Learned estimates of DFT results for materials that may not exist (not calculations)

[ML-r2SCAN] Na2SnSe3(011) slab (P-1, triclinic): IP = 5.44 eV
[ML-r2SCAN+U] NiW2O6 (C2/m, monoclinic): valence-band hole effective mass = 3.7 m₀